Rough figures, taken from calculations and perturbed at random.

The predicted trap depth Ec − Et (-1/-2) for the complex formed by a N antisite on the O site and an O-site vacancy in sinoite (disilicon dinitride oxide), using approximate HSE06, is about 0.2 eV.
The table lists the approximate HSE06 trap depth Ec − Et (+3/+2) for N substituting for O in HfZrO4 (HZO) (Pc, ordered alloy) as 3.45 eV.
According to approximate HSE06, the trap depth Ec − Et (+2/+1) for F on O's site next to interstitial O in α-Al2O3 (R-3c) (remark: the host may rearrange around F_O–O_i(+2); the host may rearrange around F_O–O_i(+1)) equals about 7.33 eV.
Result for C on O's site next to N on O's site in monoclinic HfO2 (P21/c) (remark: a level of C_O–N_O may be missing), approximate HSE06 level, trap depth Ec − Et (+2/+1): about 2.7 eV.
Approximate HSE06 puts the trap depth Ec − Et (0/-2) for Mg on Sc's site next to Zr on Sc's site in cubic Sc2O3 (Ia-3) at about 0.55 eV.
In approximate HSE06, the trap depth Ec − Et (-1/-3) associated with the complex formed by Ba substituting for Hf and Sc substituting for Hf in monoclinic hafnium oxide (P2_1/c) (remark: the host may rearrange around Ba_Hf–Sc_Hf(-1)) is about 3.6 eV.
We consider Al on Si's site next to Cl on C's site in 4H-SiC (P63mc), for which the approximate HSE06 trap depth Ec − Et (0/-1) is about 0.15 eV.
The predicted trap depth Ec − Et (0/-1) for the complex formed by F substituting for S and a S-site vacancy in 2H-molybdenum disulfide (P6_3/mmc), using approximate HSE06, is 0.01 eV.
Next is the complex formed by Mg substituting for Si and N substituting for O in alpha-quartz silica (P3_221) (remark: Mg_Si–N_O can rearrange into a lower defect), where approximate HSE06 puts the trap depth Ec − Et (0/-1) at about 4.4 eV.
The approximate HSE06 value of the trap depth Ec − Et (+2/+1) for Si on Sc's site next to a vacancy of O in cubic Sc2O3 (Ia-3) is about 1.6 eV.
Checked the approximate HSE06 trap depth Ec − Et (0/-1) for the complex formed by La substituting for Zr and Mg substituting for Hf in HfZrO4 (HZO) (Pc, ordered alloy) (remark: the host may rearrange around La_Zr–Mg_Hf(0); the host may rearrange around La_Zr–Mg_Hf(-1)) and got 4.54 eV.
This section concerns the complex formed by Y substituting for Zr and an O-site vacancy in HfZrO4 (HZO) (Pc, ordered alloy), whose trap depth Ec − Et (+2/+1) in approximate HSE06 is 5.30 eV.
In this work, the trap depth Ec − Et (+1/0) for the complex formed by Ca substituting for Al and Ca substituting for Al in alpha-alumina (R-3c) (remark: the host may rearrange around Ca_Al–Ca_Al(+1)) at the approximate HSE06 level is about 7.4 eV.
Applied to P on C's site next to P on C's site in C (Fd-3m) (remark: P_C–P_C(0) has rearranged away from the named sites; the host may rearrange around P_C–P_C(0); P_C–P_C(-1) has rearranged away from the named sites; the host may rearrange around P_C–P_C(-1)), approximate HSE06 gives the trap depth Ec − Et (0/-1) as about 1.5 eV.
For the trap depth Ec − Et (+6/+4) of the complex formed by Mg substituting for Hf and S substituting for O in monoclinic hafnium oxide (remark: Mg_Hf–S_O(+6) may not be converged; Mg_Hf–S_O(+4) may not be converged), approximate HSE06 yields 4.87 eV.
